# Machine-learning estimates (not first-principles results)

C2H8CuMoN2O4 [P4] / ML-r2SCAN+rVV10 and HSE06 / electronic contribution to the dielectric constant 3.11
Hg₂Cd₃Be₂Ra₃O₁₀ [Pna2₁, No. 33] / ML-HSE06, on the structure from r2SCAN / ion-clamped dielectric constant from the HSE06 hybrid functional 4.10
Cd₂TeS [R3m, No. 160] / ML-DFT-HSE06 / electronic contribution to the dielectric constant 6.31
GaEr₃S₆ [Cmc2₁, No. 36] / ML-DFT-r2SCAN / electronic contribution to the dielectric constant 6.00
Zn₂GeO₄ [Fd-3m, No. 227] / ML-DFT-HSE06 / electronic contribution to the dielectric constant 3.79
Cu3GeSi2O9 [P21/m] / ML-r2SCAN and PBEsol+U / electronic contribution to the dielectric constant 3.60
SO₃ [Pnma, No. 62] / ML-DFT-r2SCAN / electronic contribution to the dielectric constant 2.44
FeCdKCsF₉ [C2/c, No. 15] / ML-DFT-HSE06 / electronic contribution to the dielectric constant 2.42
Zn₈N₈H₁₆ClF₇ [P1, No. 1] / ML-DFT-r2SCAN / ion-clamped dielectric constant (r²SCAN) 2.38
Ag2InGaS2Se2 [C2] / ML-DFT-r2SCAN / ion-clamped dielectric constant (r²SCAN) 7.07
ZrMn4Ag6Sn6Se15 [P1] / ML-DFT-r2SCAN / electronic contribution to the dielectric constant 11.3
YNi2PaO6 [P63mc] / ML-DFT-HSE06 / electronic contribution to the dielectric constant 4.31